Estimates, from a fitted model

# ML-estimated bandgap [eV]; ML-estimated melting temperature [K]; ML-estimated shear modulus [GPa]
Ti0.45As2Se2.55 is 0.91 800 17.8
Yb0.98Gd0.02O2 is 3.35 2200 64
calcium vanadium molybdenum nitride (Ca2V0.92Mo0.08N3) is 2.06 1800 49.7
Ca3Zr3As6Pb2S26 is 1.88 1100 16.0
LiCl0.4I0.6 is 6.47 750 13.8
Cs0.5Rb1.5TiCu2S4 is 2.15 1300 20.0
barium lanthanum silver oxide (BaLaAgO3) is 3.31 1700 32.1
Ba2ErNb0.95Ta0.05O6 is 3.79 2700 85
KSr0.2Ba0.8PS4 is 3.91 1200 12.2
C11.2Si2.8H32I4N2Pb is 2.76 420 4.75
Y1.94Sr0.06SiO5 is 6.70 2200 62
RbLiMnS0.2Te1.8 is 2.15 1100 11.6
barium manganese fluoride (Ba0.99Mn0.01F2) is 9.21 1600 25.1
Zn0.98Sn0.02O is 3.26 2000 43.8
Co2GeS3 is 0.71 1200 52
aluminum indium telluride (Al0.0973In0.8757Te) is 0.65 920 15.1
potassium chromium cadmium selenide (KCr5Cd4Se12) is 1.09 1300 23.4
yttrium europium sodium selenide (YEuNaSe3) is 2.14 1600 24.4
Bi2Se2S0.95I0.05 is 0.51 990 20.4
Sr2MgSO6 is 6.14 1700 72
Rb2Nd2Zr3O10 is 4.86 2300 67
ruthenium gallium sulfide (RuGaS4) is 1.44 1200 42.2
chromium strontium lead oxide (CrSr0.05Pb1.95O5) is 2.31 1200 17.1
cesium neodymium lanthanum sulfide (CsNd0.95La0.05S2) is 3.54 1800 24.6
potassium cerium cadmium selenide (KCeCdSe3) is 2.28 1400 14.2
InAgSe3Pb is 1.14 930 15.0
CoP4 (cobalt tetraphosphide) is 0.25 1400 112
CuCsPS3 [Cmcm] is 2.66 900 11.7
TlCrN3 is 1.43 1100 29.3
ZnCa3Sb2O9 is 4.35 1900 66
K4Si4MoO13 is 3.69 1200 25.7
TlCu6Se3S [I4/mmm] is 0.83 1000 19.1